Estimated by a model fitted to DFT

## V8N (100) (P42/mnm)/BiInO3 (100) (Pna21)
ML-estimated r2SCAN+rVV10 results
remark: this method failed a lab check: work of separation
ideal work of separation (W_sep): 4.1 J/m²

## Im-3m Mo(111) on R-3m KYS2(10-11)
ML-estimated r2SCAN+rVV10 results
remark: this method failed a lab check: work of separation
ideal work of separation (W_sep): 1.2 J/m²

## Pd3P2S8 (0001) (P-3m1)/RbTmO2 (0001) (R-3m)
ML-estimated r2SCAN+rVV10 results
ideal work of separation (W_sep): 0.5 J/m²

## W2C (010) (Pbcn)/Tl2O (0001) (R-3m)
ML-estimated r2SCAN+rVV10 results
remark: this method failed a lab check: work of separation
ideal work of separation (W_sep): 1.6 J/m²

## LaMg (100) (Pm-3m)/CoAl (111) (Pm-3m)
ML-estimated r2SCAN+rVV10 results
ideal work of separation (W_sep): 3.4 J/m²

## Ta5N6 (10-10) (P63/mcm)/Fe2B (001) (I4/mcm)
ML-estimated r2SCAN+rVV10 results
ideal work of separation (W_sep): 4.9 J/m²

## LiTaO3 (10−10) (lithium niobate structure)–Pt (111) interface
ML-estimated r2SCAN+rVV10 results
remark: this method failed a lab check: a work of adhesion's change between two substrates
separation work: 1.2 J/m²

## YMg (100) (Pm-3m)/Lu2WO6 (100) (P2/c)
ML-estimated r2SCAN+rVV10 results
remark: this method failed a lab check: work of separation
ideal work of separation (W_sep): 2.6 J/m²